O4 Pd1 Rb4 (31-1) surface (No. 12)
functional: ML-r2SCAN
adsorption energy of NH3 by r2SCAN: -0.87 eV